Estimates, from a fitted model

ML-estimated linear coefficient of thermal expansion [×10⁻⁶ K⁻¹]
RbZrPO5: 7.9
Ni0.6V0.4: 11.4
Mg0.6Ga1.4O3: 7.6
Ce0.3Ca0.7 [R-3m, No. 166]: 19.2
CLiTi3Zn: 9.7
Au0.7Ir0.3: 10.8
La0.4Cr1.6NiO4: 9.4
Bi2Fe3O12Si3: 8.1
Be0.1Hg0.9Te: 6.9
In4CO4: 6.8
Cr0.01Er0.99VO4: 4.7
Bi2InNbO7: 7.7
Ta2BS [P63/mmc, No. 194]: 7.3
Mo0.95Fe0.05Si: 8.3
Mo0.97S0.03: 5.8
Yb4Pb3S12 [R-3, No. 148]: 13.4
AsSe4Y: 13.0
Fe2N0.721C0.0477O0.1113: 16.6
SI4: 36.8
CeIrAl5: 11.6
Ba2LaTaO6: 7.1
Hf3TiO8: 7.0
Mo0.02V0.98: 8.2
Sr0.9Ca0.1CO3: 22.8
SrNi2: 15.5
Yb0.3Co4Sb11.7P0.3: 10.5
LaTiSi [P63/mmc]: 9.9
Na2MoO3: 17.5
erbium hafnate: 8.4
Fe0.57Mn0.43: 13.4
Sc2Co2Re4TeO22: 8.7
Na2O3 [R-3c, No. 167]: 34.0